Neural-network predictions for real and hypothetical materials.

Crystal & Symmetry & Method & Estimated fundamental gap including spin–orbit effects [eV] \\
\hline
orthorhombic La$_{3}$Ag$_{4}$In$_{4}$ & Immm & ML-DFT-r2SCAN & 0.00 \\